Machine-learning estimates, not calculations

crystal; theory; remark; work of separation [J/m²]
hexagonal Hf(10-11)/orthorhombic Hf3AlN(001); ML-predicted r²SCAN+rVV10; -; 4.42
orthorhombic HfSi2(010)/D88 Ti5Si3(10-10); ML-predicted r²SCAN+rVV10; -; 4.5
monoclinic MgWO4(010)/rhombohedral MgCN2(01-12); ML-predicted r²SCAN+rVV10; -; 0.98
P63/mmc NiAs(10-11) on P6/mmm VB2(10-11); ML-predicted r²SCAN+rVV10; -; 2.68
monoclinic ZrTe3(001)/monoclinic Ti8Se3(001); ML-predicted r²SCAN+rVV10; -; 1.73
cubic PdCu3(110)/tetragonal Mn2Au(001); ML-predicted r²SCAN+rVV10; -; 3.09
cubic TiIr3(100)/cubic LaRh2(100); ML-predicted r²SCAN+rVV10; -; 4.51
hexagonal Pm(0001)/B27-TiB(210); ML-predicted r²SCAN+rVV10; -; 2.81
rock-salt TbAs(100)/Pu2C3-type Y2C3(100); ML-predicted r²SCAN+rVV10; -; 1.48
Pa-3 PdSb2(111) on P6222 NbSi2(0001); ML-predicted r²SCAN+rVV10; -; 2.88
orthorhombic NiGe(001)/bcc Li(110); ML-predicted r²SCAN+rVV10; -; 2.38
MAX-phase Zr2InN(0001)/cubic TlBr(110); ML-predicted r²SCAN+rVV10; this method failed a lab check: work of separation; 1.63